Machine-learning estimates, not calculations

We ran ML-estimated r2SCAN+rVV10 on Pm(0001)/indium(III) selenide (10-10) (remark: this method failed a lab check: work of separation) and found that its work of separation W_sep is 2.44 J/m^2.
When Fd-3m LaPt2(110) on F-43m CdTe(110) is calculated with ML-estimated r2SCAN+rVV10 (remark: this method failed a lab check: work of separation), the work of separation W_sep is 1.25 J/m^2.
We ran ML-estimated r2SCAN+rVV10 on the N-ended ditantalum nitride (0001)/AgMg(110) interface (remark: this method has passed no lab check, and failed one on pairs that react) and found that its work of separation W_sep is 1.93 J/m^2.
We ran ML-estimated r2SCAN+rVV10 on the B-ended ditantalum boride (001)/indium(101) interface (remark: this method has passed no lab check, and failed one on pairs that react) and found that its work of separation W_sep is 2.11 J/m^2.
We ran ML-estimated r2SCAN+rVV10 on Fd-3m Bi2Ru2O7(111) on Imma BaPbO3(110) (remark: this method failed a lab check: work of separation) and found that its work of separation W_sep is 1.72 J/m^2.
We ran ML-estimated r2SCAN+rVV10 on iridium(111)/titanium monoxide (001) and found that its work of separation W_sep is 3.99 J/m^2.
We ran ML-estimated r2SCAN+rVV10 on P63/mmc Hf(0001) on I41/a BaMoO4(101) (remark: this method failed a lab check: work of separation) and found that its work of separation W_sep is 1.92 J/m^2.
We ran ML-estimated r2SCAN+rVV10 on Nb3Si(110)/pentatitanium trisilicide (10-10) and found that its work of separation W_sep is 4.7 J/m^2.
When Cu3VS4(110)/gallium phosphide (110) is calculated with ML-estimated r2SCAN+rVV10, the work of separation W_sep is 0.97 J/m^2.
We ran ML-estimated r2SCAN+rVV10 on P4/mmm TaRu(110) on P21/c Ba3P14(010) (remark: this method failed a lab check: work of separation) and found that its work of separation W_sep is 2.7 J/m^2.
When zinc fluoride (100)/thulium oxysulfide (0001) is calculated with ML-estimated r2SCAN+rVV10, the work of separation W_sep is 1.19 J/m^2.
When Fm-3m Al(110) on I4mm BaSrTi2O6(100) [perovskite (110)] is calculated with ML-estimated r2SCAN+rVV10 (remark: this method failed a lab check: work of separation), the work of separation W_sep is 1.7 J/m^2.
We ran ML-estimated r2SCAN+rVV10 on gold(100)/platinum tetrafluoride (100) (remark: this method failed a lab check: work of separation) and found that its work of separation W_sep is 1.01 J/m^2.
We ran ML-estimated r2SCAN+rVV10 on Fm-3m NbN(100) on Fm-3m MgSe(100) (remark: this method failed a lab check: work of separation) and found that its work of separation W_sep is 0.73 J/m^2.
When lanthanum monosulfide (100)/Ba4Sb2O(001) is calculated with ML-estimated r2SCAN+rVV10 (remark: this method failed a lab check: work of separation), the work of separation W_sep is 0.53 J/m^2.
We ran ML-estimated r2SCAN+rVV10 on lithium iodide (100)/Sr3P4(100) and found that its work of separation W_sep is 0.68 J/m^2.
We ran ML-estimated r2SCAN+rVV10 on actinium oxybromide (001)/germanium(110) and found that its work of separation W_sep is 0.23 J/m^2.
When bismuth(01-12)/magnesium antimonate (100) is calculated with ML-estimated r2SCAN+rVV10 (remark: this method failed a lab check: work of separation), the work of separation W_sep is 0.7 J/m^2.
When IrGe(101)/molybdenum(100) is calculated with ML-estimated r2SCAN+rVV10, the work of separation W_sep is 4.63 J/m^2.
When TiGa3(001)/SrCuAs(10-10) is calculated with ML-estimated r2SCAN+rVV10 (remark: this method failed a lab check: work of separation), the work of separation W_sep is 1.61 J/m^2.
When the tetragonal zirconia-type zirconia(001)/iridium(111) interface is calculated with ML-estimated r2SCAN+rVV10 (remark: this method failed a lab check: a work of adhesion's change between two substrates), the work of separation W_sep is 1.44 J/m^2.
When P42/mnm RuO2(100) on Pm-3m HoHg(110) is calculated with ML-estimated r2SCAN+rVV10, the work of separation W_sep is 3.98 J/m^2.
We ran ML-estimated r2SCAN+rVV10 on Zr5Ge3(10-10)/yttrium scandate (100) (remark: this method failed a lab check: work of separation) and found that its work of separation W_sep is 2.33 J/m^2.
When tin selenide (100) [Pnma]/palladium sulfide (101) is calculated with ML-estimated r2SCAN+rVV10, the work of separation W_sep is 0.64 J/m^2.